{"formula": "hexagonal Zr(0001)/orthorhombic Pd7Se4(110) stack", "xc": "ML-r2SCAN+rVV10", "closest atomic contact across the interface [Å]": 2.5}